Neural-network predictions for possibly hypothetical materials (not first-principles results).

Task: estimate the ML-DFT-r2SCAN result for a (11-2) slab of monoclinic Y2Nb2C3 (yttrium niobium carbide) in C2/m.
Answer: Ead of O using r²SCAN -3.14 eV

Task: estimate the ML model of the study of adsorption in HSE06 (starting from r2SCAN+rVV10's structures) result for a (21-31) slab of rhombohedral Y6ThSi4Se3 in R3.
Answer: hydrogen adsorption energy calculated with the HSE06 hybrid functional -0.36 eV

Task: estimate the ML-RPBE result for the (10-2) surface of Rh3GaGe2 in P21/m.
Answer: E_ads of CO (RPBE) -1.40 eV

Task: estimate the ML model of the study of adsorption in HSE06 (starting from r2SCAN's structures) result for the (100) surface of Ca2MnGe2O7 in P-421m.
Answer: NH3 adsorption energy (HSE06) -1.22 eV